Estimated by a model fitted to DFT

- TiRu(110) [Pm-3m] on top of GeO2(110) [P42/mnm]: ML-predicted r2SCAN+rVV10 (remark: this method failed a lab check: work of separation) work per unit area to separate the interface into two free surfaces 2.8 J m-2